# Machine-learning estimates (not calculations)

According to ML-r2SCAN on a learned potential's paths, Au migration by the vacancy mechanism in Rh2AuBi2 [P4/mbm] (path: the easiest) has a migration barrier of 1.1 eV.
According to ML-DFT (r2SCAN), Ca4SnS2 [Cmcm] has a shear modulus of 25 GPa.
According to ML-r2SCAN+rVV10, the TiSi₂ (111) (C54 structure)–Cd (0001) interface (remark: this method failed a lab check) has a work of interfacial separation per unit area of 1.1 J/m².
At the ML-r2SCAN+D3 level, amorphous Ga17As9Se74 (remark: a learned potential made the glass) shows a formation energy of -0.2 eV per atom.
At the ML-DFT (r2SCAN) level, the (121) surface of Ca13Ir2 [P-1] shows a work function φ of 2.8 eV.
At the ML-DFT (r2SCAN) level, Mg₃Cu/a-Al₂O₃ (remark: a learned potential made the glass; this method failed a lab check) shows an eWF of 3.4 eV.
At the ML-r2SCAN+rVV10 level, Cr₂WO₇ [Cm] (remark: without LO-TO splitting) shows a highest optical phonon frequency at Γ of 899 1/cm.
According to ML-DFT (r2SCAN), a neutral sulfur vacancy in Bi₂SeS₃ [Cmc2₁] (in the sulfur-rich limit) has a formation energy of 0.8 eV.
At the ML-DFT (r2SCAN) level, CaGa₂Fe₁₄Pt₂ [R3m] shows a plasma frequency ω_p of 3.4 eV.
At the ML-DFT (r2SCAN) level, Fe2PdGa2B2 [Cmmm] shows a K_0 of 170 GPa.
At the ML-r2SCAN+rVV10 level, amorphous Ta68B32 at 1.997 g/cm³ (remark: a learned potential made the glass) shows a formation energy of -0.2 eV per atom.
According to ML-r2SCAN+rVV10, a SrO (100)/ScB₁₂ (100) stack (remark: this method failed a lab check) has an interface separation energy of 1.8 J/m².
According to ML-DFT (r2SCAN), UTi₄S₈ [R-3m] has an estimated VBM–CBM gap of 0.0 eV.
According to ML-r2SCAN+U, a neutral zinc vacancy in Mg₁₄ZnCrO₁₆ [Pmmm] (in the zinc-rich limit) has a formation energy of -0.3 eV.
According to ML-DFT (r2SCAN), the (001) Cu₂SrGeS₄ surface [I-42m] (from the bulk band edges) has a VBM depth below vacuum of 5.0 eV.
According to ML-DFT (r2SCAN), a single In ↔ Ti site swap in Co₂TiIn [Pmmn] (charge: 0) has a swap energy ΔE_swap for two nearby atoms of 1.2 eV.
According to ML-DFT (r2SCAN), KPuO2(SnO3) [P63/mmc] (at 300 K) has a lattice thermal conductivity without isotope scattering of 4 W/(m·K).
According to ML-DFT (r2SCAN), the (10-10) Sc₃ZnO surface [P6₃/m] has a work function φ of 3.4 eV.
At the ML-DFT (r2SCAN) level, SrSi2As2 [P4/nmm] shows an estimated VBM–CBM gap of 0.0 eV.
At the ML-r2SCAN+rVV10 with HSE06 band edges level, a RuAl (110)/hexagonal ZnS (0001)A [4H polytype] Schottky contact (remark: this method failed a lab check) shows an n-type Schottky barrier height of 1.7 eV.
According to ML-r2SCAN+rVV10, melt-quenched amorphous Ta₀.₆Hf₀.₂₄Ge₀.₁₆Ox (remark: a learned potential made the glass) has a formation energy of -3.0 eV per atom.
According to ML-r2SCAN with HSE06's shift, amorphous Ta62Bi38 oxide (remark: a learned potential made the glass; this method failed a lab check) has an estimated band gap energy by the Tauc method of 4.1 eV.
According to ML-DFT (r2SCAN), the (100) AlV₉GeSb₂ surface [Pm-3] has an energy of fluorine adsorption with the regularized-restored SCAN (r²SCAN) functional of -2.5 eV.
At the ML model of a dielectric-dependent hybrid+SOC level, La0.5Y0.5ScO3/SrSnO3 on SrTiO3(001) (remark: this method failed a lab check) shows a conduction band discontinuity ΔE_c (positive if higher in the second layer) of -2.5 eV.
According to ML-hybrid DFT (HSE06), La₆ReBi₄Au₄ [Fmmm] has an estimated VBM–CBM gap of 0.0 eV.
At the ML-DFT (r2SCAN) level, the (100) NaHgPSe₄ surface [Cmcm] shows a surface energy per unit area of 0.1 J/m².
According to ML-DFT (r2SCAN), a-Fe–Ga–P (59 at.% Fe, 16 at.% Ga and 25 at.% P) (remark: a learned potential made the glass; the modulus is about 15% above a fully relaxed glass's) has a Young's modulus E of 133 GPa.
According to ML-DFT (r2SCAN), the (012) Bi₂BeS₄ surface [P2₁/c] has a surface energy per unit area of 0.3 J/m².
According to ML-DFT (r2SCAN), Cr₃Ti/a-HfO₂ (remark: a learned potential made the glass) has a rigid work of separation of 3.4 J/m².
According to ML-DFT (r2SCAN), crystalline MoTa on amorphous HfO2 (remark: a learned potential made the glass; this method failed a lab check) has an eWF of 3.9 eV.
According to ML-r2SCAN+rVV10, the (001) K₂CuVSe₂S₂ surface [C2] has a VBM depth below vacuum of 4.5 eV.
According to an ML model of a dielectric-dependent hybrid+SOC, β-Al0.75Ga1.25O3/β-Al0.75In0.5Ga0.75O3 on β-Al0.25Ga1.75O3(010) (remark: this method failed a lab check) has a conduction band discontinuity ΔE_c (positive if higher in the second layer) of -0.9 eV.